Learned estimates of DFT results.

[ML-r2SCAN meta-GGA] AcTbCo3Ge4 (Imm2): plasma energy = 2.21 eV